Surrogate-model predictions

According to ML-hybrid DFT (HSE06), the complex formed by vanadium in an interstitial position and a carbon atom occupying an oxygen lattice site in hafnium oxide (HfO2) in Pca21 has a binding energy of the complex for C_O⁶⁺ + vanadium_i²⁺ → (C_O–vanadium_i)⁸⁺ (energy cost of separating the pair) of -1.63 eV.
At the surrogate HSE06 level, C on the O sublattice adjacent to the C_Ti substitutional defect in anatase TiO2 (remark: shallow levels aren't counted) shows a ε(+6/+4) measured down from the conduction band edge of 1.58 eV.
According to ML-HSE06, the Sc_Hf-Cu_i pair in HfZrO4 in Pc (an ordered alloy) (remark: shallow levels aren't counted) has a ε(+1/0) − E_V of 2.61 eV.
According to estimated HSE06, a Nb atom occupying a Be site beside B at a Be site in wurtzite BeO has a complex binding energy, B_Be(+1) + Nb_Be(-1) → B_Be–Nb_Be(0) of 1.97 eV.
According to ML-HSE06, the C interstitial paired with F substituting for O at nearest-neighbour distance in quartz-type GeO2 has a pair binding energy for a Fermi level at the host's own trapped hole's level of -0.99 eV.
At the surrogate HSE06 level, a nearest-neighbor pair of a K_i interstitial and a Fe interstitial in α-Al2O3 shows a binding energy for Fe_i(+1) + K_i(+1) → Fe_i–K_i(+2) of -0.23 eV.
According to ML-estimated HSE06, the S_O-V_O complex in monoclinic ZrO2 has a pair binding energy for a Fermi level at mid-gap of 1.05 eV.
At the ML-HSE06 level, the Ga-on-Si substitution directly beside one As atom in place of a host Si atom in β-Si3N4 shows a stabilization energy of the pair in As_Si(+1) + Ga_Si(0) → As_Si–Ga_Si(+1) of 0.19 eV.
At the surrogate HSE06 level, the nearest-neighbour pair of the Be_Ti substitutional defect and C occupying one Sr site in tetragonal SrTiO3 shows a charge-conserving binding energy for Be_Ti(0) + C_Sr(+3) → Be_Ti–C_Sr(+3) of 0.74 eV.
At the surrogate HSE06 level, a complex of an As_La substitution and calcium replacing a lanthanum atom in rhombohedral LaAlO3 shows a binding energy (positive if they attract) (between neutral defects) of 2.25 eV.
According to surrogate HSE06, a Te_Si substitution paired with interstitial sodium in silicon has a reaction energy gain for Te_Si(0) + Na_i(+1) → Te_Si–Na_i(+1) of 0.41 eV.
At the ML-predicted HSE06 level, the 1NN complex of the Cu interstitial with one K atom in an interstitial position in h-BN in P63/mmc shows a binding energy (positive if they attract) (Cu_i(-1) + K_i(+1) → Cu_i–K_i(0)) of 2.16 eV.
According to surrogate HSE06, the V_O-K_i pair in quartz (SiO2) in P3221 has a fixed-charge binding energy for v_O(0) + K_i(0) → v_O–K_i(0) of 1.57 eV.
According to estimated HSE06, substitutional Nb on the Al site and the Li interstitial side by side in zinc-blende AlAs (remark: shallow levels aren't counted) has an energy of the +3/+2 transition above the valence band top of 0.24 eV.
According to estimated HSE06, a nearest-neighbor pair of an In_Si substitution and fluorine on the carbon site in 4H-SiC (remark: shallow levels aren't counted) has a charge transition level (0/-1) below the conduction band minimum of 0.01 eV.
According to ML-estimated HSE06, a complex of Ga at an Al site and P at a N site in wurtzite AlN has an energy released by the reaction Ga_Al(0) + P_N(+3) → Ga_Al–P_N(+3) of 0.43 eV.
According to ML-estimated HSE06, a vacancy left by a missing N atom adjacent to Te substituting for N in wurtzite GaN in P63mc has a binding energy (positive if they attract) (Fermi level at the conduction band's bottom) of 1.75 eV.
According to surrogate HSE06, Hf on Zn's site next to interstitial Li in wurtzite ZnO has a binding energy (positive if they attract) (Hf_Zn(+2) + Li_i(+1) → Hf_Zn–Li_i(+3)) of -0.93 eV.
According to estimated HSE06, tantalum migration by the interstitial mechanism in ZrSiO4 in I41/amd (zircon-type, charge +5) has a long-range migration barrier of 1.12 eV.
According to ML-predicted HSE06, the Cl_O-I_O pair in β-Ga2O3 (remark: shallow levels aren't counted) has a +4/+3 ionization level above the VBM of 0.3 eV.
At the estimated r2SCAN level, vacancy-assisted Zn on Mo sites (with V_Mo) in Mo (bcc) shows a migration barrier of 1.52 eV.
According to surrogate HSE06, Na on the In sublattice in the first coordination shell of substitutional Zn on the In site in CuAu-I ordered InGaAs2 (an ordered alloy) has a pair binding energy (Na_In(0) + Zn_In(-1) → Na_In–Zn_In(-1)) of 0.13 eV.
According to estimated HSE06, Al replacing a La atom paired with Ti substituting for La in hexagonal La2O3 has a complex binding energy for total charge +1 of 0.31 eV.
According to ML-estimated HSE06, Mn on Ga's site next to a vacancy of Ga in zinc-blende GaAs in F-43m has an equilibrium binding energy at the conduction band's bottom of -0.75 eV.